Properties predicted by machine learning for possibly hypothetical materials (not simulated directly)

CaAg2SiTe4 (#31) by ML-r²SCAN+rVV10 -> compression modulus 37.3 GPa
Ag2MgGe (#123) by ML-r²SCAN -> compression modulus 80 GPa
Ru2MgLaGe2 (#99) by ML-r²SCAN -> compression modulus 85 GPa
In5IrCa (#123) by ML-r²SCAN -> compression modulus 68 GPa